Machine-learning estimates for real and hypothetical materials.

Ta₂Co in contact with In₂AsP(001) / ML-DFT (r2SCAN) / interfacial energy σ: 0.38 J/m^2
Ir in contact with H-terminated diamond(111) / ML-DFT (r2SCAN) / interfacial energy σ: 1.87 J/m^2
YGa6 on InAlP2(110) / ML-DFT (r2SCAN) / interfacial energy σ: 0.07 J/m^2
TiP in contact with In₂AsP(110) / ML-DFT (r2SCAN) / interfacial energy σ: 1.23 J/m^2
Ta₂Ni in contact with CdSe(0001̄) / ML-DFT (r2SCAN) / interfacial energy σ: 0.51 J/m^2
VPd₃ in contact with 3C-SiC(110) / ML-DFT (r2SCAN) / interfacial energy σ: 1.47 J/m^2
TiPdGe in contact with AlGaSb₂(110) / ML-DFT (r2SCAN) / interfacial energy σ: 0.72 J/m^2
Cu₂As in contact with Ga₂AsSb(110) / ML-DFT (r2SCAN) / interfacial energy σ: 0.37 J/m^2
PtSn₄ in contact with In₂AsP(001) / ML-DFT (r2SCAN) / interfacial energy σ: 0.61 J/m^2
CaAl₂ in contact with Si(001), with Ti segregated at the interface / ML-DFT (r2SCAN) / interfacial energy σ: 0.41 J/m^2
TiIr₃ in contact with 4H-SiC(0001̄) / ML-DFT (r2SCAN) / interfacial energy σ: 1.22 J/m^2
Mn₅Si₃ in contact with Si(111) / ML-DFT (r2SCAN) / interfacial energy σ: 2.45 J/m^2
PtAl2 on 3C-SiC(001) / ML-DFT (r2SCAN) / interfacial energy σ: 1.61 J/m^2
LuSi on AlGaSb2(001) / ML-DFT (r2SCAN) / interfacial energy σ: 0.42 J/m^2
V₃Pt in contact with H-terminated diamond(001) / ML-DFT (r2SCAN) / interfacial energy σ: 2.84 J/m^2
VCoSi on Si(111), with segregated C / ML-DFT (r2SCAN) / interfacial energy σ: 1.50 J/m^2